Compound	Symmetry	System	Method	Remark	Result
RhSn2 on Si(001), with segregated Ge	-	-	ML-r2SCAN with HSE06 band edges	this method failed a lab check	electron barrier 0.6 eV
CuTaO₃	P2₁/c	(010) facet, from the bulk band edges	ML-HSE06	-	ionization energy 6.2 eV
LiSr₄BiTe₃	Pmmn	-	ML-r2SCAN	-	predicted band gap 1.4 eV
KNbO₃/BaₓSr₁₋ₓTiO₃ (x = 0.5) heterostructure (substrate: KNbO₃(001))	-	-	an ML model of a dielectric-dependent hybrid + SOC	this method failed a lab check	electron barrier from the first layer into the second 0.5 eV
Fe₃Rh	Pm3̄n	(110) facet	an ML model of the study of adsorption in HSE06+D4 (starting from r2SCAN's structures)	-	adsorption energy of S by HSE06+D4 -2.5 eV
CsNaHfTe₃	Cmcm	(111) facet	ML-RPBE	-	adsorption energy of H by RPBE 0.7 eV
Ga₂Fe₄Ge₃PdAu	Pmm2	-	ML-r2SCAN	-	plasma frequency 2.8 eV
MgMoAs₂	P6₃/mmc	-	ML-r2SCAN	-	mean linear thermal expansion at 300 K 9 ppm/K
Cs₂CuAg₅W₂F₂₀	P2₁	-	ML-HSE06	-	predicted band gap 2.4 eV
Zn9P3RhSe6S	P-1	temperature: 300	ML-r2SCAN	-	mean lattice thermal conductivity with one isotope of each element at 300 K by the Boltzmann equation in r2SCAN 6 W/(m K)
As₂HgGeTe₂Se₂	C2	-	ML-r2SCAN+rVV10	without LO-TO splitting	top optical phonon 267 cm-1
ZnNiF₆	R3̄	-	ML-r2SCAN+U	without LO-TO splitting	top optical phonon 638 cm-1